Surrogate-model predictions

Within ML-estimated r²SCAN+rVV10, Im-3m Nb(100) on Pa-3 MgSe2(100) (remark: this method failed a lab check: work of separation) is found to have an interfacial work of separation of 3.42 J/m^2.
Within ML-estimated r²SCAN+rVV10, tetragonal magnesium hydride (100)/cubic tin telluride (111) is found to have an interfacial work of separation of 0.32 J/m^2.
tetragonal AgLaOS (001)/hexagonal Al5C3N (0001) was studied in ML-estimated r²SCAN+rVV10, where its interfacial work of separation equals 1.33 J/m^2.
Fm-3m VH2(110) on Fd-3m LiGa(111) was studied in ML-estimated r²SCAN+rVV10, where its interfacial work of separation equals 1.47 J/m^2.
Within ML-estimated r²SCAN+rVV10, hexagonal titanium (10-10)/hexagonal zirconium diboride (11-20) is found to have an interfacial work of separation of 4.8 J/m^2.
Within ML-estimated r²SCAN+rVV10, hexagonal Nb3Te4 (10-10)/cubic copper(I) bromide (100) (remark: this method failed a lab check: work of separation) is found to have an interfacial work of separation of 0.89 J/m^2.
Within ML-estimated r²SCAN+rVV10, cubic Co2MnSi (111)/hexagonal Sc5Ge3 (0001) is found to have an interfacial work of separation of 3.66 J/m^2.
Within ML-estimated r²SCAN+rVV10, MAX-phase V2GaC (0001)/cubic rubidium fluoride (100) (remark: this method failed a lab check: work of separation) is found to have an interfacial work of separation of 0.4 J/m^2.
hexagonal niobium disilicide (0001)/hexagonal ruthenium (10-11) was studied in ML-estimated r²SCAN+rVV10, where its interfacial work of separation equals 5.46 J/m^2.
a film of aluminum (111) on TiAl-terminated Ti3AlC (111) (antiperovskite type) was studied in ML-estimated r²SCAN+rVV10 (remark: this method has passed no lab check, and failed one on pairs that react), where its interfacial work of separation equals 3.23 J/m^2.
CsCl-type HoRh (110)/cubic MgSe2 (110) was studied in ML-estimated r²SCAN+rVV10 (remark: this method failed a lab check: work of separation), where its interfacial work of separation equals 2.46 J/m^2.
Within ML-estimated r²SCAN+rVV10, hexagonal LaGa2 (0001)/A15 Nb3Te (100) is found to have an interfacial work of separation of 2.9 J/m^2.
Within ML-estimated r²SCAN+rVV10, a film of rhodium (001) on lithium phosphate (110) (lithiophosphate type) (remark: this method failed a lab check: a work of adhesion's change between two substrates) is found to have an interfacial work of separation of 0.69 J/m^2.
Within ML-estimated r²SCAN+rVV10, tetragonal molybdenum disilicide (101)/orthorhombic distrontium germanide (001) (remark: this method failed a lab check: work of separation) is found to have an interfacial work of separation of 1.79 J/m^2.
Within ML-estimated r²SCAN+rVV10, a film of aluminum (001) on Ti-terminated titanium aluminum carbide 312 (0001) (312 MAX type) (remark: this method has passed no lab check, and failed one on pairs that react) is found to have an interfacial work of separation of 3.99 J/m^2.
Within ML-estimated r²SCAN+rVV10, cubic FeCo (110)/orthorhombic LaOS (201) (remark: this method failed a lab check: work of separation) is found to have an interfacial work of separation of 1.76 J/m^2.